Learned estimates of DFT results for known or invented materials (not simulated directly)

When KBeP3O9 (space group Pmc21) is calculated with ML-r2SCAN, the hole effective mass is 9.4 mₑ.
When Sr2SiO4 (space group P21/m) is calculated with ML-r2SCAN, the hole effective mass is 3.20 mₑ.
We ran ML-r2SCAN+rVV10 on Na2Y2Sc2Sn4PbF24 (space group C2/m) and found that its hole effective mass is 3.9 mₑ.
We ran ML-r2SCAN+rVV10 on C27H33Cl3O5 (space group P1) and found that its hole effective mass is 17.5 mₑ.
We ran ML-r2SCAN+rVV10 on TlAsH2Cl8 (space group P-1) and found that its hole effective mass is 3.02 mₑ.
We ran ML-r2SCAN+U on LiFeF3 (space group Cmcm) and found that its hole effective mass is 28.8 mₑ.
When Cs2Rb4Os3Br12O6 (space group Pc) is calculated with ML-r2SCAN+rVV10, the hole effective mass is 8.3 mₑ.
When Mn8I3Br9Cl4 (space group R3) is calculated with ML-r2SCAN+U+rVV10, the hole effective mass is 2.70 mₑ.
When Ba3Li3B3C26 (space group Pm-3n) is calculated with ML-r2SCAN, averaged at 300 K, over all directions, the average effective mass of holes is 0.95 mₑ.
We ran ML-r2SCAN on KGaW2O8 (space group P-3m1) and found that its hole effective mass is 3.4 mₑ.
We ran ML-r2SCAN+U on Ta6V3O11 (space group P-3m1) and found that its hole effective mass is 2.90 mₑ.
When AcIClF (space group P-62m) is calculated with ML-r2SCAN+rVV10, the hole effective mass is 1.85 mₑ.